According to ML-r2SCAN with HSE06 band edges, Ni(Sc) in BaSc₂Ge₃O₁₀ (P2₁/m) (in the growth that favours it most) (remark: further charges may be stable) has a formation energy for EF in the middle of the band gap of 0.61 eV.
According to ML-r2SCAN with HSE06 band edges, interstitial O in NdCuS2 (P21/c) (in the growth that favours it most) (remark: further charges may be stable) has a formation energy for EF in the middle of the band gap of 1.81 eV.
According to ML-r2SCAN with HSE06 band edges, In(O) in Sr₆ZrO₈ (Fm-3m) (in the growth that favours it most) (remark: further charges may be stable) has a formation energy for EF in the middle of the band gap of 1.98 eV.
At the ML-r2SCAN with HSE06 band edges level, Ca vacancy in Ba2CaTeO6 (R-3) (in the growth that favours it most) (remark: further charges may be stable) shows a formation energy for EF in the middle of the band gap of -0.12 eV.
According to an ML model of the study of a defect (r2SCAN, against HSE06's band edges), Agᵢ in Cu₂HgGeS₄ (Pmn2₁) (remark: further charges may be stable) has an energy of formation of the defect with the Fermi energy at the gap centre, in the growth limit that favours it of 1.35 eV.
At the ML-r2SCAN with HSE06 band edges level, Mg on W's site in La2WO6 (Pmn21) (in the growth that favours it most) (remark: further charges may be stable) shows a formation energy for EF in the middle of the band gap of 2.36 eV.
According to ML-r2SCAN+rVV10 with HSE06 band edges, Sm substituting for Sc in ScOCl (#59) (in the growth regime where the defect forms most readily) (remark: further charges may be stable) has a formation energy for EF in the middle of the band gap of 0.78 eV.
At the ML-r2SCAN with HSE06 band edges level, S(N) in LiBeN (P2₁/c) (in the growth that favours it most) (remark: further charges may be stable) shows a formation energy for EF in the middle of the band gap of 1.95 eV.
At the ML-r2SCAN with HSE06 band edges level, Tiᵢ in ZnGa₂TiO₆ (Pna2₁) (in the growth that favours it most) (remark: further charges may be stable) shows a formation energy for EF in the middle of the band gap of -0.24 eV.
At the ML-r2SCAN with HSE06 band edges level, Li(Ca) in Ca₂ZnSe₂S (Cmc2₁) (in the growth that favours it most) (remark: further charges may be stable) shows a formation energy for EF in the middle of the band gap of -0.04 eV.
According to ML-r2SCAN with HSE06 band edges, Ga vacancy in GaAlS2 (R3m) (in the growth that favours it most) (remark: further charges may be stable) has a formation energy for EF in the middle of the band gap of 1.71 eV.
At the ML model of the study of a defect (r2SCAN+rVV10, against HSE06's band edges, with one trapped carrier's self-interaction removed) level, Al(Cd) in CdZn₂Se₃ (Cc) (remark: further charges may be stable) shows an energy of formation of the defect with the Fermi energy at the gap centre, in the growth limit that favours it of -0.31 eV.
According to ML-r2SCAN+rVV10 with HSE06 band edges, Li on Hg's site in HgGa4As4Se (R3m) (in the growth that favours it most) (remark: further charges may be stable) has a formation energy for EF in the middle of the band gap of 0.38 eV.
At the ML-r2SCAN with HSE06 band edges level, v(Pa) in Na₃PaO₄ (Fmmm) (in the growth that favours it most) (remark: further charges may be stable) shows a formation energy for EF in the middle of the band gap of 4.14 eV.
According to ML-r2SCAN with HSE06 band edges, v(S) in Al₄In₆SnS₁₆ (P2₁) (in the growth that favours it most) (remark: further charges may be stable) has a formation energy for EF in the middle of the band gap of 1.10 eV.
At the ML-r2SCAN+rVV10 with HSE06 band edges level, P(As) in MgHgSn₂As₄ (I-4) (in the growth that favours it most) (remark: further charges may be stable) shows a formation energy for EF in the middle of the band gap of 0.16 eV.
According to ML-r2SCAN with HSE06 band edges, Si(C) in C₂H₁₈N₈O₈P₂ (P-1) (in the growth that favours it most) (remark: further charges may be stable) has a formation energy for EF in the middle of the band gap of 2.06 eV.
At the ML-r2SCAN+rVV10 with HSE06 band edges level, Ni(In) in LiInTe₂ (I-42d) (in the growth that favours it most) (remark: further charges may be stable) shows a formation energy for EF in the middle of the band gap of 1.05 eV.
At the ML-r2SCAN with HSE06 band edges level, v(Cu) in Bi₆CuO₇(PO₄)₂ (C2) (in the growth that favours it most) (remark: further charges may be stable) shows a formation energy for EF in the middle of the band gap of 1.19 eV.
At the ML-r2SCAN+rVV10 with HSE06 band edges level, Hf(Sb) in alpha-Mg₃Sb₂ (in the growth that favours it most) (remark: further charges may be stable) shows a formation energy for EF in the middle of the band gap of 2.19 eV.
According to an ML model of the study of a defect (r2SCAN+rVV10, against HSE06's band edges), Cᵢ in MgZnSn₂Sb₄ (I-4) (remark: further charges may be stable) has an energy of formation of the defect with the Fermi energy at the gap centre, in the growth limit that favours it of 4.19 eV.
According to ML-r2SCAN with HSE06 band edges, Br on Se's site in Ca4SnSe2S3 (R-3m) (in the growth that favours it most) (remark: further charges may be stable) has a formation energy for EF in the middle of the band gap of 0.50 eV.
According to ML-r2SCAN+rVV10 with HSE06 band edges, v(Mn) in MnCdTe₂ (P3m1) (in the growth that favours it most) (remark: further charges may be stable) has a formation energy for EF in the middle of the band gap of 0.57 eV.